| Compound | Space group | Functional | Remark | Result |
|---|---|---|---|---|
| MgGaTiO4 | P4_122 | ML-r²SCAN+U | - | average electron effective mass 4.1 m₀ |
| AlGaAs2 channel with a Zr0.9Be0.1O1.9 dielectric | - | ML-r²SCAN with hybrid band edges | a learned potential made the glass; this method failed a lab check | CBM of Zr0.9Be0.1O1.9 relative to AlGaAs2 0.84 eV |
| KTl4F12 | Im-3 | ML-r2SCAN | - | predicted bandgap energy 0.00 eV |
| (10-13)-oriented La2Zr3N4 surface | P-3m1 | ML-PBEsol | - | E_surf 1.28 J m⁻² |